{"formula": "Ag2 Ga1 In1 O4", "sg": "#164", "case": "P-on-O substitution", "xc": "ML-r²SCAN with HSE06 band edges", "remark": "further charges may be stable", "transition level above valence band (+1/0) [eV]": 0.91}
{"formula": "Rb2 S5 Si2", "sg": "#15", "xc": "ML-r²SCAN+rVV10", "estimated band gap [eV]": 3.68}
{"formula": "Cr2 Mo12 O41 Ta1 Zr1", "sg": "#123", "xc": "ML-r²SCAN+U", "plasma frequency [eV]": 2.51}
{"formula": "P4 Pr3 Rb3 S16", "sg": "#2", "xc": "ML-r²SCAN+rVV10", "electron effective mass [m_e]": 2.8}
{"formula": "Sb(0001) contact to single-layer WSi2N4", "xc": "ML-r²SCAN+rVV10", "unrelaxed work of separation [J/m²]": 0.25}
{"formula": "Au4 Ti3", "sg": "#139", "case": "(105) surface", "xc": "ML-r²SCAN", "surface energy [J/m2]": 1.65}
{"formula": "AgZn3GaS5", "sg": "P1", "case": "P on S's site", "xc": "ML-DD-RSH-CAM", "remark": "further charges may be stable", "transition level above valence band (0/-1) [eV]": 1.20}
{"formula": "AgIn8(AsF6)7F6", "sg": "P1", "xc": "ML-r²SCAN", "bulk modulus [GPa]": 12.7}
{"formula": "AgBe2BS4", "sg": "P-42m", "xc": "ML-r²SCAN", "bulk modulus [GPa]": 96}
{"formula": "melt-quenched amorphous aluminum-selenium-sulfur (32 at.% Al, 18 at.% Se and 50 at.% S)", "xc": "ML-r²SCAN with HSE06's shift", "remark": "a learned potential made the glass; this method failed a lab check", "estimated Tauc gap [eV]": 2.86}
{"formula": "O6 Se1 Sn1 Sr1", "sg": "#149", "case": "(11-22) surface, from the bulk band edges", "xc": "ML-HSE", "ionization potential [eV]": 8.47}
{"formula": "La3Mg2GaIrPt2Au2", "sg": "P1", "xc": "ML-r²SCAN", "formation energy [eV/atom]": -0.90}
{"formula": "Be1 O4 Zn3", "sg": "#31", "xc": "ML-r²SCAN", "static dielectric constant": 8.6}
{"formula": "vanthoffite Na6Fe(SO4)4", "xc": "ML-r²SCAN+rVV10", "hole mass [m_e]": 37}
{"formula": "YNb3Hg2I5", "sg": "C2/m", "case": "(20-1) surface", "xc": "ML-r²SCAN+D4", "ionization potential [eV]": 4.37}
{"formula": "Bi0.5Y0.5LuO3/BaTiO3 heterojunction on a (001) BaHf0.75Sn0.25O3 substrate", "xc": "an ML model of a dielectric-dependent hybrid + spin-orbit coupling", "remark": "this method failed a lab check", "hole barrier from the first layer into the second [eV]": 0.53}